Rough figures, taken from calculations and perturbed at random

Interstitial Ag atoms with charge +1 in WS2 (space group P63/mmc) (bulk 2H) was studied in approximate HSE06, where its migration barrier (within the (0 0 1) plane) equals 0.72 eV.
Al atom at an interstitial site [+1] in GaP (zinc-blende) was studied in approximate r2SCAN, where its migration energy (in all three dimensions) equals 1.47 eV.
Within approximate HSE06, the +2 state of Zr atom at an interstitial site in InGaAs2 (ordered zinc-blende) is found to have a migration barrier (within the (0 0 1) plane) of 0.91 eV.
Interstitially diffusing Sn carrying total charge +4 in SiC (3C) was studied in approximate r2SCAN, where its rate-limiting migration barrier (in all three dimensions) equals 5.51 eV.
Mobile interstitial Mn, q = 0 in θ-Al2O3 (unpaired electrons: 3) was studied in approximate r2SCAN, where its migration energy (along [0 1 0]) equals 0.35 eV.
Within approximate r2SCAN, Ge_i carrying total charge +4 in Ga2O3 (β-phase) (remark: In r2SCAN a form with the displaced host atom further from the guest, or the host further rearranged, lies up to 0.1 eV below the lowest compact form) is found to have a migration barrier (along [0 0 1]) of 0.91 eV.
Within approximate r2SCAN, migration of interstitial N in MoS2 (space group P63/mmc) (bulk 2H, charge -1) is found to have a hopping barrier for long-range diffusion (within the (0 0 1) plane) of 2.41 eV.
Within approximate HSE06, Ge(i) with charge 0 in Cu2O (cuprite) (remark: The lowest form's or the saddle's largest moves, in the smaller cell and then in HSE06, add up to over 0.8 Å, so HSE06's value is less sure) is found to have a migration barrier (in all three dimensions) of 0.73 eV.
Within approximate r2SCAN, Al interstitial [+3] in wurtzite GaN is found to have a migration energy (within the (0 0 1) plane) of 0.89 eV.
Hf substituting Y and migrating via a Y vacancy, q = -2 in YOF (space group R-3m) (rhombohedral) was studied in approximate r2SCAN, where its rate-limiting migration barrier (within the (0 0 1) plane) equals 3.32 eV.
Ru migration by the interstitial mechanism in ZrSiO4 (space group I41/amd) (zircon-type, charge +1, unpaired electrons: 1) was studied in approximate r2SCAN (remark: If the spin changes on the way, to 3 unpaired electrons, the barrier in r2SCAN could be as low as 1.00 eV; If the spin changes on the way, to 3 unpaired electrons, the barrier in HSE06 could be as low as 1.02 eV), where its activation energy for migration (at least along [0 0 1]) equals 1.59 eV.
Within approximate r2SCAN, interstitial Co atoms with charge +2 in ZrO2 (monoclinic, unpaired electrons: 1) (remark: If the spin changes on the way, to 3 unpaired electrons, the barrier in r2SCAN could be as low as 2.90 eV; If the spin changes on the way, to 3 unpaired electrons, the barrier in HSE06 could be as low as 2.59 eV) is found to have a long-range migration barrier (along [1 0 1]) of 3.75 eV.
The interstitial F atom in charge state -1 in HfO2 (polar orthorhombic) was studied in approximate r2SCAN, where its migration barrier (along [1 0 0]) equals 0.48 eV.
Within approximate r2SCAN, C migration by the interstitial mechanism in ZnO (space group P63mc) (wurtzite, charge +2) is found to have an activation energy for migration (within the (0 0 1) plane) of 1.51 eV.
Interstitial Cr atoms [+1] in SnO (space group P4/nmm) (tetragonal, unpaired electrons: 3) was studied in approximate HSE06 (remark: If the spin changes on the way, to 5 unpaired electrons, the barrier in r2SCAN could be as low as 1.24 eV; If the spin changes on the way, to 5 unpaired electrons, the barrier in HSE06 could be as low as 1.06 eV), where its hopping barrier for long-range diffusion (within the (0 0 1) plane) equals 1.73 eV.
Interstitial vanadium diffusion in cubic In2O3 (space group Ia-3, No. 206) (bixbyite, net charge +5) was studied in approximate DFT-HSE06, where its migration barrier in all three dimensions equals 1.71 eV.
Within approximate HSE06, Cl_O bound to a nearest-neighbour O vacancy, q = +1 in rhombohedral LaAlO3 (remark: The final single points moved r2SCAN's barrier by +0.20 eV, so it depends on the k-points, or on which electronic state a run finds) is found to have a migration enthalpy (at least along [1 1 0]) of 3.18 eV.
Al atom at an interstitial site carrying total charge +1 in Si (diamond-cubic) was studied in approximate r2SCAN, where its energy barrier for diffusion (excluding formation) (at least along [1 0 -1]) equals 0.95 eV.